Rough figures, taken from calculations and perturbed at random.

The short answer is that the approximate r2SCAN meta-GGA dopant energy on the Ga sublattice deep inside GaN, relative to the primary interface site for Si in place of Al or Ga at the interface of Al0.25Ga0.75N on GaN(0001) (2.85×10¹⁴ per cm²) is -0.05 eV.
The approximate r2SCAN meta-GGA value of the relative energy when substituting for Si in the first Si atomic layer (main interface site = 0) for Sn in place of Ge or Si at the interface of Ge on Si(001) (1.69×10¹⁴ per cm²) is 0.06 eV.
The table lists the approximate r2SCAN meta-GGA relative energy (N-site substitution in the 6th GaN atomic layer vs. main interfacial site) for As replacing N at the interface between AlN and the GaN(0001) substrate (2.85×10¹⁴ cm⁻²) as about 0.04 eV.
For the energy difference ΔE for Si-site substitution in bulk-like Si, measured from the main interface site for Si₀.₅Ge₀.₅ on (001) Si with Mg substitution for either Ge or Si at the interface (1.69×10¹⁴ cm⁻²) (remark: the alloy is an ordered stand-in), the approximate r2SCAN meta-GGA value is 0.6 eV.
The approximate HSE06 hybrid DFT value of the energy with respect to the main interfacial site when replacing antimony in the first atomic layer of GaSb for Te replacing Sb at the interface between InAs and the GaSb(001) substrate (1.33×10¹⁴ cm⁻²) is about 0.0 eV.
[approximate HSE06 hybrid DFT] The dopant energy on the Ge sublattice deep inside Si₀.₇₅Ge₀.₂₅, relative to the primary interface site for Bi in place of Ge or Si at the interface of Si0.75Ge0.25 on Si(110) (1.19×10¹⁴ per cm²) (remark: the alloy is an ordered stand-in) is -0.01 eV.
Q: What is the approximate HSE06 hybrid DFT energy of an interstitial in Ge away from the interface, relative to the main interface site for the GaAs/Ge(110) interface containing Li interstitials (1.46×10¹⁴ cm⁻²)? A: about 0.02 eV.
